Machine-learning estimates for known or invented materials (not simulated directly).

Formula  Space group  Method  mh [mₑ]
triclinic CaGd4Zr3V4O18  P-1  ML-r2SCAN  10
tetragonal Na4PoSe  P4/mmm  ML-r2SCAN+rVV10  1.4
monoclinic K3Ca2NbSe6  C2/m  ML-r2SCAN+rVV10  1.0
Gd4SnGe2At4  R-3  ML-r2SCAN+rVV10  1.0
CsRb(IO3)2  Pm  ML-r2SCAN  1.3
cubic HfPtPb  F-43m  ML-r2SCAN  0.5
rhombohedral Tl2NiHfO6  R3  ML-r2SCAN+U  4
trigonal Rb2MnCo3F12  P3112  ML-r2SCAN+U  22
tetragonal CdSi20As2  I-4m2  ML-r2SCAN  0.4
hexagonal LiBaSb  P63/mmc  ML-r2SCAN+rVV10  0.4
Ba2Sr3Cd4Mo3O18  C2/c  ML-r2SCAN  2.2
monoclinic SrZn15S16  Pc  ML-r2SCAN  1.3
C8H9N3  P21/c  ML-r2SCAN+rVV10  6
cubic In4Hg2Se7S  Fd-3m  ML-r2SCAN+rVV10  1.1
Na6SbP  P-6m2  ML-r2SCAN+rVV10  1.2
triclinic C20H23N3O6S2  P1  ML-r2SCAN+rVV10  12